Surrogate-model predictions

Pm-3m TbHg(110) on P63/mmc BN(0001) was studied in ML-estimated r2SCAN+rVV10 (remark: this method failed a lab check: work of separation), where its work of separation equals 0.55 J/m^2.